Machine-learning estimates, not calculations

Crystal  Method  Remark  Work of separation [J/m²]
tetragonal Ta2Ni(110) deposited on cubic LuMg(100)  surrogate r²SCAN+rVV10  -  3.68
cubic BaNbO3(111) deposited on rhombohedral PtTe(0001)  surrogate r²SCAN+rVV10  -  1.65
D03 Fe3Si(110) deposited on fcc Pt(100)  surrogate r²SCAN+rVV10  -  5.27
P-43m Cu3NbS4(100) on Fm-3m LiF(100)  surrogate r²SCAN+rVV10  -  0.42
TiN(001)/rock salt-structured ZrC(110)  surrogate r²SCAN+rVV10  this method has passed no lab check, and failed one on pairs that react  2.58
Ru(0001)/rock salt-structured VN(110)  surrogate r²SCAN+rVV10  this method has passed no lab check, and failed one on pairs that react  4.28
Pb(001)/Al-terminated 211 MAX-structured Ta2AlC(0001)  surrogate r²SCAN+rVV10  this method has passed no lab check, and failed one on pairs that react  1.51
loellingite FeAs2(101) deposited on hexagonal SrCuAs(10-10)  surrogate r²SCAN+rVV10  -  1.25
tetragonal NbP(101) deposited on pyrite-type CuS2(110)  surrogate r²SCAN+rVV10  -  3.16
body-centered tetragonal In(110) deposited on cubic Co2MnGa(110)  surrogate r²SCAN+rVV10  -  2.23
rock-salt CdO(100) deposited on hexagonal BaNiO3(11-20)  surrogate r²SCAN+rVV10  -  0.99
cubic Fe3O4(100) deposited on cubic YPd3(100)  surrogate r²SCAN+rVV10  -  2.33
Fd-3m Bi2Ir2O7(111) on P21/c Co2Al9(101)  surrogate r²SCAN+rVV10  -  3.16
Pm-3m PaIr3(111) on Fm-3m Au(111)  surrogate r²SCAN+rVV10  -  3.3
cubic Li2S(111) deposited on rhombohedral CuInO2(01-12)  surrogate r²SCAN+rVV10  -  0.9
cubic LaCd(110) deposited on hexagonal CuScO2(10-10)  surrogate r²SCAN+rVV10  this method failed a lab check: work of separation  1.48
pyrite-type CuS2(110) deposited on cubic MgAu(110)  surrogate r²SCAN+rVV10  -  1.44
trigonal PtSe2(0001) deposited on 6H SiC(0001)B  surrogate r²SCAN+rVV10  this method failed a lab check: work of separation  0.79
hexagonal BaAg5(11-21) deposited on CdSb-type ZnAs(100)  surrogate r²SCAN+rVV10  this method failed a lab check: work of separation  1.31
cubic Ba3SnO(100) deposited on orthorhombic Pd7Se4(010)  surrogate r²SCAN+rVV10  -  2.18
tetragonal Mo5Ge3(110) deposited on monoclinic ZnWO4(010)  surrogate r²SCAN+rVV10  this method failed a lab check: work of separation  1.24
Pnma PtGe(001) on Fd-3m Co3O4(100)  surrogate r²SCAN+rVV10  this method failed a lab check: work of separation  2.46
monoclinic Pb2O3(100) deposited on orthorhombic Sr2Nb2O7(010)  surrogate r²SCAN+rVV10  -  0.96
tetragonal MoO2(001) deposited on orthorhombic MgB4(001)  surrogate r²SCAN+rVV10  this method failed a lab check: work of separation  2.28